About these data: all values are estimated by a machine-learned model of the named method and are neither calculated nor measured. Some random noise has been added.

Next is Sr (001) deposited over F at 1/2 monolayer coverage on LaScO₃ (100) (remark: this method failed a lab check: a work of adhesion's change between two substrates), where surrogate r2SCAN+rVV10 puts the work of separation at 1.0 J/m^2.
Here the minimum segregation energy (interface minus semiconductor interior, at the most favourable site) for a single Co interstitial at an interface site in the GdSi/SiGe (001) stack (remark: an idealized interface) is given by surrogate r²SCAN as -3.8 eV.
For the association energy (positive if bound) for neutral defects for Li_Ge-Pd_i in Ge, the surrogate HSE value is 1.92 eV.
For a defect pair of a P atom occupying a S lattice site and a vacancy on the Zn sublattice in zincblende zinc sulfide, the E_bind (neutral defects, positive if bound) expected from surrogate HSE is about 0.7 eV.
The surrogate r²SCAN number for the work of separation of a layer of V (110) on a substrate of V-terminated V₂AlC (0001) with O impurities at 5.2e14 cm⁻² sandwiched between them (remark: not checked against measurements) is 4.3 J/m^2.
With exchange and correlation described by surrogate r²SCAN, the relaxed film-substrate work of separation for the interface between Re (0001) and rutile-structured TiO₂ (101) containing 6.0e14 atoms/cm² of Mn (remark: not checked against measurements) is 1.7 J/m^2.
For an interstitial vanadium atom added to a vacant site bordered by three S in substitutional positions in Si (remark: all defects neutral), we find the surrogate HSE incremental interstitial binding energy to be 1.3 eV.
Surrogate HSE binding energy for neutral defects (positive = bound) for the Mn_Si–F_Ge pair in zinc blende Si₀.₅Ge₀.₅ (ordered arrangement of the alloy atoms): 2.3 eV.
With exchange and correlation described by surrogate r²SCAN, the work of separation (relaxed, with the impurity staying on whichever surface gives the lower energy) for the Ru (0001)/MoN (101̄0) interface after the addition of an amount of N equivalent to 0.27 ML (remark: not checked against measurements) is about 1.2 J/m^2.
